# Output of a DFT surrogate for materials that may not exist (not simulated directly)

[ML-r2SCAN+rVV10] Ba4Sr6IrAu4 [C2/m]: shear modulus = 9.5 GPa